# Values estimated by a neural network for real and hypothetical materials (not simulated directly)

Calculations on Sr$_{2}$Li$_{3}$Ca$_{4}$Sm$_{3}$F$_{24}$ [P1, #1] with ML-HSE06 hybrid DFT (remark: 4f levels left out) yield a predicted band-gap energy of 9.36 eV.
With ML-HSE06 hybrid DFT, we obtain for Bi$_{2}$(ZrO$_{3}$)$_{3}$ [P6$_{3}$/m, #176] a predicted band-gap energy of 4.17 eV.
With ML-HSE06 hybrid DFT, we obtain for the (001) surface of Li2Ca(O2)2 [C2/m] (from the bulk band edges) a valence band maximum below the vacuum level of 5.56 eV.
Calculations on Li$_{3}$Zn$_{2}$Be$_{8}$B$_{3}$O$_{16}$ [P$\bar{4}$, #81] with ML-r2SCAN meta-GGA yield a high-frequency dielectric constant ε$_{∞}$ of 3.03.
Calculations on rutile ruthenium dioxide (110) grown on tin selenide (010) [Cmcm] with ML-r2SCAN+rVV10 (remark: this method failed a lab check) yield a work of separation of 1.01 J/m^2.
Calculations on a tungsten disilicide (110) contact to single-layer MoSSe (S side down) with ML-r2SCAN+rVV10 with HSE06 band edges (remark: this method failed a lab check) yield an electron Schottky barrier of 0.44 eV.
Calculations on a film of amorphous Si$_{0.9}$Ge$_{0.1}$O$_{2}$ on Si$_{3}$Ge with ML-r2SCAN with hybrid band edges (remark: a learned potential made the glass; this method failed a lab check) yield a CBO (Si$_{0.9}$Ge$_{0.1}$O$_{2}$ relative to Si$_{3}$Ge) of 3.04 eV.
With ML-r2SCAN+rVV10, we obtain for amorphous Al60La40 oxynitride with 42% N (remark: a learned potential made the glass) an E$_{form}$ of -2.56 eV atom⁻¹.
With ML-r2SCAN+rVV10 with HSE06 band edges, we obtain for rhombohedral magnesium titanate (0001)/antifluorite lithium oxide (111) a VBO (MgTiO$_{3}$ relative to Li$_{2}$O) of -1.42 eV.
Calculations on In on Cd2SeTe(110) with ML-r2SCAN meta-GGA yield an areal energy density of the interface of 0.05 J/m^2.
Calculations on VSiRu$_{2}$ [C2, #5] with ML-r2SCAN meta-GGA yield an average linear thermal expansivity at T = 300 K of 6.9 ppm/K.
Calculations on a tellurium monovacancy in Ca$_{6}$Mg$_{3}$Cd$_{6}$Te$_{8}$S$_{7}$ [P$\bar{4}$3m, #215] with ML-r2SCAN+rVV10 with HSE06 band edges (remark: further charges may be stable) yield a (0/-) level relative to the valence band maximum of 2.38 eV.
With ML-r2SCAN meta-GGA, we obtain for Mg$_{3}$Au$_{2}$Al$_{9}$ [Immm, #71] an enthalpy of formation of -0.13 eV atom⁻¹.
With ML-r2SCAN meta-GGA, we obtain for AcCo$_{2}$Al$_{9}$ [C2/m, #12] a Drude plasma energy ħΩ_p of 3.03 eV.
Calculations on C$_{18}$H$_{16}$N$_{2}$Au$_{2}$Cr$_{2}$ [P1, #1] with ML-HSE06 hybrid DFT yield a predicted band-gap energy of 3.49 eV.
With ML-r2SCAN meta-GGA, we obtain for Ta$_{3}$Al$_{3}$C [P$\bar{1}$, #2] a B$_{0}$ of 181 GPa.
With ML-r2SCAN+rVV10, we obtain for Rb$_{4}$AuCl [P1, #1] a B$_{0}$ of 8.3 GPa.
With ML-r2SCAN meta-GGA, we obtain for ZnGe$_{15}$Si$_{8}$ [P$\bar{4}$2m, #111] an enthalpy of formation of 0.04 eV atom⁻¹.
With ML-r2SCAN meta-GGA, we obtain for amorphous Se71Cr29 oxynitride with 47% N (remark: a learned potential made the glass) an ε$_{s}$ of 9.7.
Calculations on melt-quenched amorphous Bi$_{2}$O$_{3}$-ZrO$_{2}$-HfO$_{2}$ (36.1 mol% Bi$_{2}$O$_{3}$ and 23.1 mol% HfO$_{2}$, balance ZrO$_{2}$) with ML-r2SCAN+rVV10 (remark: a learned potential made the glass) yield a material density of 7.81 g/cc.
Calculations on the In$_{0.9375}$Al$_{0.0625}$As/Zn$_{0.125}$Cd$_{0.25}$Mg$_{0.625}$Se heterojunction, coherently strained to (110)-oriented InP with ML-HSE06+SOC (remark: this method failed a lab check) yield a CBO (Zn$_{0.125}$Cd$_{0.25}$Mg$_{0.625}$Se relative to In$_{0.9375}$Al$_{0.0625}$As) of 0.67 eV.
With ML-r2SCAN+rVV10, we obtain for monolayer PdS2 on Bi(0001) an energy per unit area to separate the interface into unrelaxed slabs of 0.35 J/m^2.
With ML-r2SCAN+rVV10, we obtain for melt-quenched amorphous Ta$_{2}$O$_{5}$-SiO$_{2}$-Sc$_{2}$O$_{3}$-Bi$_{2}$O$_{3}$ (34.7 mol% SiO$_{2}$, 16.5 mol% Sc$_{2}$O$_{3}$ and 14 mol% Bi$_{2}$O$_{3}$, balance Ta$_{2}$O$_{5}$) (remark: a learned potential made the glass) a material density of 6.27 g/cc.
Calculations on melt-quenched amorphous Se$_{88}$Sb$_{7}$S$_{5}$ with ML-r2SCAN with HSE06's shift (remark: a learned potential made the glass; this method failed a lab check) yield a predicted optical gap E$_{opt}$ from Tauc extrapolation of 1.38 eV.
With ML-HSE06 hybrid DFT, we obtain for a (100)-oriented surface of Ba$_{2}$Fe$_{2}$Te$_{2}$O$_{11}$ [P2$_{1}$/m, #11] (from the bulk band edges) a valence band maximum below the vacuum level of 5.67 eV.
With ML-r2SCAN meta-GGA, we obtain for a (210)-oriented surface of Y$_{6}$Sb$_{4}$Pt$_{3}$ [Pnma, #62] a work function φ of 3.63 eV.
With ML-r2SCAN meta-GGA, we obtain for V$_{2}$Ni$_{6}$Ru [C2/m, #12] a B$_{0}$ of 238 GPa.
With ML-HSE06+SOC, we obtain for the Zn$_{0.25}$Cd$_{0.75}$Se/Cd$_{0.25}$Mg$_{0.75}$Se heterojunction, coherently strained to (001)-oriented Cd$_{0.375}$Mg$_{0.625}$S$_{0.125}$Se$_{0.6875}$Te$_{0.1875}$ (remark: this method failed a lab check) a VBO (Zn$_{0.25}$Cd$_{0.75}$Se relative to Cd$_{0.25}$Mg$_{0.75}$Se) of 0.55 eV.
Calculations on a (110)-oriented surface of Al$_{2}$OCl$_{4}$ [Cc, #9] with ML-GGA-PBEsol yield a surface formation energy of 0.12 J/m^2.
Calculations on SrHf(BO3)2 [Pmn21] with ML-HSE06 hybrid DFT (remark: without LO-TO splitting) yield a highest Γ-point phonon frequency of 1431 cm-1.
With ML-r2SCAN+rVV10, we obtain for Cs$_{4}$Y$_{3}$MnSe$_{8}$ [R$\bar{3}$m, #166] a predicted band-gap energy of 0.00 eV.
Calculations on Sr$_{2}$ZnOsO$_{6}$ [Fm$\bar{3}$m, #225] with ML-r2SCAN meta-GGA yield a predicted band-gap energy of 0.00 eV.